At the ML-r²SCAN+rVV10 with HSE06 band edges level, Fd-3m LaRh2(111) on Pmc21 AlGaN2(010) [wurtzite (10-10)] (remark: this method failed a lab check) shows an electron barrier of 2.16 eV.